{"compound": "hexagonal SrNb₂O₄", "space_group": "P6₃/mmc", "method": "ML-r2SCAN+U", "shear modulus [GPa]": 87}
{"compound": "LaScO₃(001) covered by Sn(100)", "method": "ML-r2SCAN+rVV10 with HSE06 band edges", "electron barrier [eV]": 2.28}
{"compound": "tetragonal ordered Mg₀.₅Zn₀.₅Br₂", "space_group": "I4₁cd", "method": "ML-DFT-HSE06", "electronic permittivity": 2.95}
{"compound": "monoclinic Dy₉Si₁₂Ni₈Au₄", "space_group": "C2/m", "method": "ML-DFT-r2SCAN", "shear modulus [GPa]": 72}
{"compound": "Pm-3m Ca3BiN(100) on Pnnm FeAs2(010)", "method": "ML-r2SCAN+rVV10", "remark": "this method failed a lab check", "work of separation [J/m²]": 1.24}
{"compound": "m-lanthanum orthovanadate", "method": "ML-DFT-r2SCAN", "electron effective mass [electron masses]": 5.7}
{"compound": "Zn0.9375Cd0.0625Se0.1875Te0.8125/AlSb on InP(001)", "method": "ML-HSE06 + SOC", "remark": "this method failed a lab check", "hole barrier from the first layer into the second [eV]": -0.58}
{"compound": "orthorhombic BaZnBe₃Se₃S₂", "space_group": "Cmc2₁", "system": "carriers: holes", "method": "ML-HSE06 with spin-orbit coupling where it matters, averaged at 300 K, over all directions", "mean hole mass in HSE06 [mₑ]": 0.71}
{"compound": "CaMg₂Bi₂(0001) (P3̄m1)/SnF₃(111) (Fm3̄m) stack", "method": "ML-r2SCAN+rVV10", "remark": "this method failed a lab check", "work of separation [J/m²]": 1.20}
{"compound": "orthorhombic SrVO₃Cl", "space_group": "Pnma", "system": "at T = 300 K", "method": "ML-DFT-r2SCAN", "isotopically pure lattice thermal conductivity [W/(m K)]": 2.39}
{"compound": "orthorhombic C₅H₆N₂", "space_group": "P2₁2₁2₁", "method": "ML-r2SCAN+rVV10", "formation energy [eV per atom]": -0.01}
{"compound": "bilayer WNbS₄", "method": "ML-r2SCAN+rVV10", "remark": "this method failed a lab check", "work of separation [J/m²]": 0.379}
{"compound": "a-HfO₂ with a V₃Zn overlayer", "method": "ML-DFT-r2SCAN", "remark": "a learned potential made the glass; this method failed a lab check", "effective work function [eV]": 3.79}
{"compound": "GeTe2", "space_group": "Pnnm", "method": "ML-DFT-r2SCAN", "phonon-limited resistivity at 300 K [μΩ cm]": 62}
{"compound": "hexagonal TaAu₃", "space_group": "P6₃/mmc", "method": "ML-DFT-r2SCAN", "estimated band gap [eV]": 0.00}
{"compound": "fcc zinc metal", "system": "In at infinite dilution", "method": "ML-DFT-r2SCAN", "heat of solution from its element [eV]": 0.52}
{"compound": "triclinic Ca₂TaGe₂Pt₂O₁₁", "space_group": "P1̄", "system": "neutral oxygen vacancy (V_O), μ_O at the O-rich limit", "method": "ML-r2SCAN+U", "formation energy [eV]": 2.79}
{"compound": "CoPt/β-Ga₂O₃(2̄01) metal-semiconductor junction", "method": "ML-DFT-r2SCAN", "interface energy [J/m²]": 2.03}
{"compound": "monoclinic Zr₃Si₂₁C₁₆S₁₄O₂", "space_group": "P2", "method": "ML-DFT-HSE06", "estimated band gap [eV]": 1.45}
{"compound": "Fm-3m SrS(100) on F-43m ZnSe(111)B, fit 3", "method": "ML-r2SCAN+rVV10", "remark": "this method failed a lab check", "work of separation [J/m²]": 0.84}
{"compound": "Ba₂SnO₄(001) (I4/mmm) with a HfN(100) (Fm3̄m) overlayer", "method": "ML-r2SCAN+rVV10 with HSE06 band edges", "remark": "this method failed a lab check", "electron barrier [eV]": 0.01}
{"compound": "Zn0.75Mg0.25Se/GaAs on GaAs(001)", "method": "ML-HSE06 + SOC", "remark": "this method failed a lab check", "electron barrier from the first layer into the second [eV]": -0.13}
{"compound": "triclinic HfZr₃Ti₂O₁₂", "space_group": "P1̄", "method": "ML-DFT-r2SCAN", "electron effective mass [electron masses]": 7.4}
{"compound": "a-HfO₂ with a crystalline HfN overlayer", "method": "ML-DFT-r2SCAN", "remark": "a learned potential made the glass", "unrelaxed work of separation [J/m²]": 2.78}
{"compound": "β-Al₀.₅In₀.₂₅Ga₁.₂₅O₃–β-Al₁.₂₅In₀.₂₅Ga₀.₅O₃ heterointerface grown on β-Ga₂O₃(010)", "method": "an ML model of a dielectric-dependent hybrid + SOC", "remark": "this method failed a lab check", "hole barrier from the first layer into the second [eV]": 0.23}
{"compound": "tetragonal Rb₂V₄O₉", "space_group": "P4₂/m", "method": "ML-r2SCAN+U", "electron effective mass [electron masses]": 30}
{"compound": "In₂Ge₂O₇(010) (C2/m) covered by YNiSb(110) (F4̄3m)", "method": "ML-r2SCAN+rVV10 with HSE06 band edges", "valence offset (film less substrate) [eV]": 3.84}
{"compound": "monoclinic Sc₃V₂Al₃", "space_group": "C2/m", "system": "(100) slab", "method": "ML-BEEF-vdW, on RPBE's structures", "adsorption energy of H by BEEF-vdW [eV]": -0.83}
{"compound": "amorphous Co54Fe14B15Nb17", "method": "ML-DFT-r2SCAN", "remark": "a learned potential made the glass", "density [g/cm³]": 8.35}
{"compound": "bilayer PbF4", "method": "ML-r2SCAN+rVV10", "remark": "this method failed a lab check", "work of separation [J/m²]": 0.437}
{"compound": "a-Ag₃₅Ga₁₆Te₄₉ (at.%)", "method": "ML-r2SCAN with HSE06's shift", "remark": "a learned potential made the glass; this method failed a lab check", "estimated Tauc gap [eV]": 0.82}
{"compound": "SiO₂(100) (P4₁2₁2) with a TaN(101̄1) (P6̄m2) overlayer", "method": "ML-r2SCAN+rVV10 with HSE06 band edges", "remark": "this method failed a lab check", "electron barrier [eV]": 2.68}